Values estimated by a neural network for possibly hypothetical materials:

Task: estimate the ML-r2SCAN+U+rVV10 result for calcium magnesium manganese oxide (CaMg₇Mn₂O₁₀) (C2/m).
Answer: formation energy -2.8 eV per atom

Q: What does ML-r2SCAN+rVV10 give for Th4H6O6Cu (P21/c)?
A: The hole mass is 2.0 m_e.

Task: estimate the ML-DFT (r2SCAN) result for Pd2WAl (P4/mmm).
Answer: formation energy -0.4 eV per atom

Q: What does ML-r2SCAN+rVV10 give for yttrium scandium selenide (YScSe₃) (Pnma) (calculated at 300 K)?
A: The isotopically pure lattice thermal conductivity is 1.6 W/(m K).

Q: What does ML-DFT (r2SCAN) give for an intermetallic La₃ScGa₂(101) slab (Ibam)?
A: The work function is 2.9 eV.

Q: What does ML-HSE06 with spin-orbit coupling where it matters, over all directions give for YSb₅O₁₄ (P2₁)?
A: The mean electron effective mass is 0.4 electron masses.

Task: estimate the ML-DFT (r2SCAN) result for WP2 on ZnO(0001).
Answer: interface energy 1.3 J/m²

Q: What does ML-r2SCAN+rVV10 give for Ir(111)/fluorite-type CoSi₂(111) (remark: this method failed a lab check)?
A: The work of separation is 4.3 J/m².